Compound  Functional  Remark  Unrelaxed work of separation [J/m²]
Ir3Al on amorphous HfO2  ML-r²SCAN  a learned potential made the glass  2.59
Pt₃Mg–a-SiO₂ interface  ML-r²SCAN  a learned potential made the glass  1.05
Pt₃Co–a-SiO₂ interface  ML-r²SCAN  a learned potential made the glass  0.49
PdZr–a-HfO₂ interface  ML-r²SCAN  a learned potential made the glass  3.15
largely disordered La₃Os–a-HfSiO₄ interface  ML-r²SCAN  a learned potential made the glass  2.99
largely disordered RePt–a-ZrO₂ interface  ML-r²SCAN  a learned potential made the glass  2.47
Mg₃La–a-ZrO₂ interface, interfacial oxygen 4.5 nm⁻²  ML-r²SCAN  a learned potential made the glass  3.54
largely disordered SiSr–a-HfSiO₄ interface  ML-r²SCAN  a learned potential made the glass  2.24
crystalline Ti3VN4 on amorphous ZrO2 with 7 O/nm² between them  ML-r²SCAN  a learned potential made the glass  4.57
Ti₃Ru–a-HfO₂ interface  ML-r²SCAN  a learned potential made the glass  3.76
OsSr–a-HfSiO₄ interface  ML-r²SCAN  a learned potential made the glass  2.06
NiTl–a-SiO₂ interface  ML-r²SCAN  a learned potential made the glass  0.06
crystalline TaVN₂–a-ZrO₂ interface, interfacial oxygen 7 nm⁻²  ML-r²SCAN  a learned potential made the glass  4.10
crystalline Nb₃Al–a-Al₂O₃ interface, interfacial oxygen 7 nm⁻²  ML-r²SCAN  a learned potential made the glass  1.89
Pb₃Ta–a-HfO₂ interface  ML-r²SCAN  a learned potential made the glass  0.33
Bi₃Ni–a-HfO₂ interface, interfacial oxygen 2 nm⁻²  ML-r²SCAN  a learned potential made the glass  1.14
PtW–a-HfO₂ interface, interfacial oxygen 4.5 nm⁻²  ML-r²SCAN  a learned potential made the glass  2.95
PdSr–a-ZrO₂ interface  ML-r²SCAN  a learned potential made the glass  2.28
largely disordered ReTl–a-HfO₂ interface  ML-r²SCAN  a learned potential made the glass  0.59
Mg₃Cd–a-HfO₂ interface  ML-r²SCAN  a learned potential made the glass  1.87
largely disordered MoZr–a-HfO₂ interface  ML-r²SCAN  a learned potential made the glass  3.69
TlTi–a-HfO₂ interface  ML-r²SCAN  a learned potential made the glass  1.56
crystalline Ta₃ZrC₄–a-ZrO₂ interface, interfacial oxygen 2 nm⁻²  ML-r²SCAN  a learned potential made the glass  4.03
GaHf on amorphous ZrO2 with 7 O/nm² between them  ML-r²SCAN  a learned potential made the glass  3.68
AuBi–a-ZrO₂ interface  ML-r²SCAN  a learned potential made the glass  0.26
crystalline Os₃Sc–a-HfSiO₄ interface, interfacial oxygen 4.5 nm⁻²  ML-r²SCAN  a learned potential made the glass  2.15
BaMo–a-Al₂O₃ interface  ML-r²SCAN  a learned potential made the glass  2.13
Nb₃Ta–a-Al₂O₃ interface  ML-r²SCAN  a learned potential made the glass  2.92
Cd₃Os–a-SiO₂ interface  ML-r²SCAN  a learned potential made the glass  0.17
crystalline TaAlN2 on amorphous ZrO2  ML-r²SCAN  a learned potential made the glass  2.73
Ti3V on amorphous HfO2  ML-r²SCAN  a learned potential made the glass  4.18
CdLu on amorphous HfO2  ML-r²SCAN  a learned potential made the glass  3.16